Machine-learning estimates, not calculations

When an extra Li atom between lattice sites in the first coordination shell of substitutional Sn on the Ga site in zinc-blende GaAs is calculated with surrogate HSE06, the binding energy (positive if they attract) (Sn_Ga(+1) + Li_i(+1) → Sn_Ga–Li_i(+2)) is -0.32 eV.
When the nearest-neighbour configuration of Cl on the As sublattice and Hf on the Al sublattice in zinc-blende AlAs is calculated with ML-estimated HSE06, the binding energy of the complex formed via Cl_As(+1) + Hf_Al(+1) → Cl_As–Hf_Al(+2) is 0.07 eV.